formula; space group; theory; maximum ωLO(Γ) [1/cm]
F3 Ni1 Rb1; Pnma, #62; ML-r²SCAN+U; 504
Cl6 Fe1 Ga1; P1̄, #2; ML-r²SCAN+U; 375
langasite-type Ba₃Zn₃(TeO₆)(PO₄)₂; -; ML-r2SCAN; 1099
CsTaMoO6; Ima2; ML-r2SCAN; 952
Er2 Mg1 O4; P4₁22, #91; ML-r2SCAN; 668
Cu1 O1 P1 Sr2; P2₁/m, #11; ML-r2SCAN; 489
B4 Cu1 O10 Y2; P2/c, #13; ML-r2SCAN; 1275
C22 F14; P2₁/c, #14; ML-r2SCAN; 1660
Al1 Ba1 La1 O6 Si1; F4̄3m, #216; ML-r2SCAN; 777
Br6 Ge1 Tl4; P4/mnc, #128; ML-r²SCAN+rVV10; 181
BaPr2MnO5; I4/mcm; ML-r2SCAN; 667
O3 Sr1 Zn2; Cc, #9; ML-r2SCAN; 607
Ba1 Mn1 O8 V2; C2/m, #12; ML-r²SCAN+U; 995
K2 Sb1 Si1; Cmcm, #63; ML-r²SCAN+rVV10; 414
ScWO4F; C2/m; ML-r2SCAN; 1034
Bi4 O9 Sc2; P2₁/c, #14; ML-r2SCAN; 696
Cu1 F6 O6 Se2 Zr2; P1̄, #2; ML-r²SCAN+rVV10; 944
melilite-type Ca₂ZnSi₂O₇; -; ML-r2SCAN; 1081
As1 Os1 Se1; Pca2₁, #29; ML-r2SCAN; 309
Bi3 F5 O2; Pnma, #62; ML-r2SCAN; 573
Al1 Na3 O3; P2₁/c, #14; ML-r2SCAN; 851
Ag1 Br1 F4; I4/mcm, #140; ML-r2SCAN; 533
H4 O4 P1 Re1; I4₁/a, #88; ML-r²SCAN+rVV10; 3078
O6 Sn1 Ta2; Pbcn, #60; ML-r2SCAN; 913